Machine-learning estimates, not calculations

- TaB2(10-11) [P6/mmm] on a Ni3N(0001) [P6322] substrate: ML-estimated r²SCAN+rVV10 W_sep 4.24 J m-2
- ZrAl3(001) [I4/mmm] on a Cr3Si(100) [Pm-3n] substrate: ML-estimated r²SCAN+rVV10 W_sep 3.64 J m-2
- Ta(100) [Im-3m] on a Ca4As2O(001) [I4/mmm] substrate: ML-estimated r²SCAN+rVV10 (remark: this method failed a lab check: work of separation) W_sep 1.35 J m-2
- InTe(111) [Fm-3m] on a Pt(111) [Fm-3m] substrate: ML-estimated r²SCAN+rVV10 W_sep 2.58 J m-2
- Ta5N6(0001) [P63/mcm] on a BaCO3(100) [Pnma] substrate: ML-estimated r²SCAN+rVV10 (remark: this method failed a lab check: work of separation) W_sep 1.51 J m-2
- LuRh2(100) [Fd-3m] on a Mo(100) [Im-3m] substrate: ML-estimated r²SCAN+rVV10 W_sep 4.82 J m-2
- LaMg2(111) [Fd-3m] on a Ta2AlC(0001) [P63/mmc] substrate: ML-estimated r²SCAN+rVV10 W_sep 3.41 J m-2
- Sc2O2S(0001) [P63/mmc] on a PbSb2O6(11-20) [P-31m] substrate: ML-estimated r²SCAN+rVV10 W_sep 1.44 J m-2
- ZrGe2(021) [Cmcm] on a LiZn(111) [Fd-3m] substrate: ML-estimated r²SCAN+rVV10 W_sep 1.52 J m-2
- PtAl(100) [P213] on a BaBr2(100) [Pnma] substrate: ML-estimated r²SCAN+rVV10 (remark: this method failed a lab check: work of separation) W_sep 0.56 J m-2
- Au(111) [Fm-3m] on a ScAl3(110) [Pm-3m] substrate: ML-estimated r²SCAN+rVV10 W_sep 3.06 J m-2
- Ba(110) on V2O5(001) (shcherbinaite structure): ML-estimated r²SCAN+rVV10 (remark: this method failed a lab check: a work of adhesion's change between two substrates) W_sep 2.81 J m-2